However they are worded, all statements below give machine-learned estimates of the named method's results, not calculations or measurements. Some random noise has been added.

Note that the estimated HSE06 trapping energy (energy released when the neutral cluster binds one more neutral interstitial) for interstitial Pt added to the vacancy-centred Te4V cluster in Si is 0.5 eV.
Here the E$_{b}$ (neutral defects, isolated defects minus complex) for a pair made of a substitutional Te atom and a substitutional Zr atom in Si-I is given by estimated HSE06 as 1.9 eV.
The pairing energy for neutral defects (positive if bound) obtained with estimated HSE06 for a Mg_Ge-Mo_Ge pair in diamond-cubic germanium (Fd-3m) is 0.81 eV.
Based on estimated r²SCAN, the interfacial dopant segregation energy for F at an interstitial site at the interface of Si (110) with an overlayer of AuZn (remark: an idealized interface) is estimated at -1.5 eV.
